Machine-learning estimates, not calculations

| compound | symmetry | system | method | remark | result |
|---|---|---|---|---|---|
| α-quartz SiO2 | - | nearest-neighbour configuration of the Re-on-Si substitution and substitutional S on the O site | surrogate HSE06 | shallow levels aren't counted | E(0/-1) − E_VBM 6.03 eV |
| rock-salt MgO | - | extra C atom between lattice sites as a nearest neighbour of Sr occupying one Mg site | ML-estimated HSE06 | shallow levels aren't counted | thermodynamic charge transition level (+2/+1) from the valence band 2.39 eV |
| diamond cubic Si | Fd-3m | Ni_i-Si_i pair | ML-estimated HSE06 | shallow levels aren't counted | thermodynamic +2/0 level above the valence band 0.49 eV |
| Ge-I | - | single F interstitial paired with an interstitial Be atom at nearest-neighbour distance | estimated HSE06 | shallow levels aren't counted | transition level for +1/-1 relative to the VBM 0.69 eV |
| wurtzite GaN | - | As-on-Ga substitution with the Mn-on-Ga substitution as its nearest neighbour | ML-HSE06 | shallow levels aren't counted | +1/0 thermodynamic level (from VBM) 2.92 eV |
| monoclinic ZrO2 | P21/c | In in place of one Zr atom next to substitutional Sr on the Zr sublattice | estimated HSE06 | shallow levels aren't counted | thermodynamic charge transition level (0/-1) from the valence band 0.74 eV |
| HfZrO4 | Pc | C on O's site next to Sr on Hf's site, an ordered alloy | ML-predicted HSE06 | shallow levels aren't counted | (+4/+2) level measured from the valence band maximum 2.86 eV |
| monoclinic HfO2 | - | Be in place of one Hf atom paired with a Sc_Hf substitution | ML-HSE06 | shallow levels aren't counted | transition level above valence band (-1/-3) 1.81 eV |
| zinc-blende InP | - | F_P-Cu_i complex | ML-estimated HSE06 | shallow levels aren't counted | transition level for +3/+1 relative to the VBM 0.46 eV |
| sapphire (Al2O3) | - | Sn on Al's site next to Zn on Al's site | ML-predicted HSE06 | shallow levels aren't counted | 0/-2 charge-state transition energy above the VBM 6.29 eV |
| bulk hexagonal BN | - | O at a site normally held by N and Cd substituting for B on neighbouring sites | ML-estimated HSE06 | shallow levels aren't counted | position of the +1/0 level above the VBM 0.55 eV |
| zinc-blende GaP | - | first-neighbour pair formed by one Ba atom in place of a host Ga atom and substitutional Ta on the Ga site | ML-predicted HSE06 | shallow levels aren't counted | 0/-1 ionization level above the VBM 1.68 eV |
| 4H-SiC | - | Na substituting for C next to Te replacing a C atom | estimated HSE06 | shallow levels aren't counted | transition level above valence band (+1/0) 1.75 eV |
| beta-Ga2O3 | C2/m | Cu on the Ga sublattice with the Se-on-O substitution as its nearest neighbour | estimated HSE06 | shallow levels aren't counted | transition level above valence band (+5/+4) 0.59 eV |
| cubic CeO2 | - | Lu on Ce's site next to interstitial Na | ML-HSE06 | shallow levels aren't counted | thermodynamic +1/0 level above the valence band 0.64 eV |
| crystalline InGaZnO4, with Ga and Zn ordered in rows | - | nearest-neighbour configuration of P substituting for Zn and La occupying one Ga site | ML-estimated HSE06 | shallow levels aren't counted | transition level above valence band (+3/+1) 2.3 eV |
| β-Si3N4 | - | Cr interstitial as a nearest neighbour of one P atom in place of a host N atom | ML-predicted HSE06 | shallow levels aren't counted | E(+3/+2) − E_VBM 0.35 eV |
| tetragonal SrTiO3 | I4/mcm | Ca on the Sr site next to N substituting for O | surrogate HSE06 | shallow levels aren't counted | E(+2/-1) − E_VBM 1.65 eV |
| cubic Sc2O3 | Ia-3 | P occupying one Sc site directly beside P substituting for Sc | estimated HSE06 | shallow levels aren't counted | position of the +2/0 level above the VBM 3.76 eV |
| wurtzite AlN | - | As replacing a N atom next to an extra, interstitial Na atom | surrogate HSE06 | shallow levels aren't counted | +4/+3 level, VBM-referenced 0.09 eV |
| rutile SnO2 | P42/mnm | Cu_Sn-Si_Sn pair | estimated HSE06 | shallow levels aren't counted | ε(+2/+1) − E_V 0.1 eV |
| 2H-MoS2 | P63/mmc | first-neighbour pair formed by one Hf atom in place of a host Mo atom and the H interstitial | surrogate HSE06 | shallow levels aren't counted | (0/-1) level measured from the valence band maximum 0.15 eV |
| Si2N2O | Cmc21 | I on the O site next to a C interstitial | estimated HSE06 | shallow levels aren't counted | thermodynamic charge transition level (+1/0) from the valence band 3.13 eV |
| wurtzite BeO | - | Ag_Be-Mo_Be pair | surrogate HSE06 | shallow levels aren't counted | ε(+2/+1) above the valence band maximum 1.3 eV |
| bixbyite In2O3 | - | substitutional Ca on the In sublattice beside C substituting for O | ML-estimated HSE06 | shallow levels aren't counted | +3/+1 thermodynamic level (from VBM) 2.58 eV |
| hexagonal La2O3 | - | Ca_La-Sb_La pair | ML-estimated HSE06 | shallow levels aren't counted | position of the +1/-1 level above the VBM 3.05 eV |
| bixbyite Y2O3 | - | nearest-neighbor pair of a cobalt atom at an interstitial site and silicon on the yttrium site | estimated HSE06 | shallow levels aren't counted | transition level for +4/+3 relative to the VBM 0.91 eV |
| zinc-blende GaAs | F-43m | extra N atom between lattice sites adjacent to an interstitial Mn atom | ML-HSE06 | shallow levels aren't counted | (+2/+1) level measured from the valence band maximum 0.02 eV |
| anatase TiO2 | - | complex of nickel replacing a titanium atom and rhenium at a titanium site | ML-HSE06 | shallow levels aren't counted | ε(+3/+1) referenced to the valence band edge 1.29 eV |
| alpha-SnO | - | single Sb atom replacing Sn and the Zn_Sn substitutional defect on neighbouring sites | ML-estimated HSE06 | shallow levels aren't counted | thermodynamic charge transition level (0/-1) from the valence band 0.3 eV |